Surrogate-model predictions

1. HfO2 [Pca21], Li_Hf substitutional defect immediately neighbouring a vacancy on the O sublattice: estimated HSE06 (remark: shallow levels aren't counted) ε(-2/-3) referenced to the valence band edge 5.02 eV
2. 4H-SiC, Au on C's site next to Sn on C's site: ML-HSE06 binding energy for E_F pinned at mid-gap 0.73 eV
3. θ-Al2O3, Cd on the Al sublattice paired with the O monovacancy at nearest-neighbour distance: surrogate HSE06 (remark: shallow levels aren't counted) transition level for +1/-1 relative to the VBM 3.55 eV